Machine-learning estimates for possibly hypothetical materials (not first-principles results):

With ML-DFT (r2SCAN), we obtain for Mn2LiS4 [P-1] a fractional change in magnetic moment per fractional change in volume of 0.30.

With ML-r²SCAN+rVV10, we obtain for Sc3AuSI7Cl3 [P21, monoclinic] a DOS effective mass md* of the conduction band of 4.0 m₀.

With ML-r²SCAN+U, we obtain for Sc14Mn9HPb7O46 [P1] (at 300 K) a median group velocity vg of the heat carriers of 2.55 km/s.

Calculations on Si on the S site in Ba2SiSe3S4 [P-1, triclinic] with ML-r²SCAN+rVV10 with HSE06 band edges (remark: further charges may be stable) yield a (0/-1) acceptor level below the conduction band of 1.00 eV.